Surrogate-model predictions

Within estimated r2SCAN+rVV10, the CaTiO3 (001) (orthorhombic perovskite type)–Ni (111) interface (remark: this method failed a lab check: a work of adhesion's change between two substrates) is found to have a work of separation W_sep of 1.28 J/m².
Within estimated r2SCAN+rVV10, LaAlO3 (10-14) [R-3c]/BaPbO3 (100) [Imma] is found to have a work of separation W_sep of 1.75 J/m².
Within estimated r2SCAN+rVV10, the B-terminated ReB2 (0001) (rhenium diboride type)–NiAl (110) interface (remark: this method has passed no lab check, and failed one on pairs that react) is found to have a work of separation W_sep of 2.72 J/m².
TaB2 (0001) [P6/mmm]/Ag3Sn (100) [Pmmn] was studied in estimated r2SCAN+rVV10, where its work of separation W_sep equals 3.47 J/m².
Within estimated r2SCAN+rVV10, Fm-3m TbN(100) on Fm-3m Rb2O(111) is found to have a work of separation W_sep of 0.43 J/m².
Within estimated r2SCAN+rVV10, Fm-3m Pt(100) on F-43m InSb(100) (remark: this method failed a lab check: work of separation) is found to have a work of separation W_sep of 3.28 J/m².
CoGa (111) [Pm-3m]/KLuS2 (0001) [R-3m] was studied in estimated r2SCAN+rVV10 (remark: this method failed a lab check: work of separation), where its work of separation W_sep equals 0.48 J/m².
Yb (111) [Fm-3m]/MoSe2 (0001) [P63/mmc] was studied in estimated r2SCAN+rVV10 (remark: this method failed a lab check: work of separation), where its work of separation W_sep equals 1.17 J/m².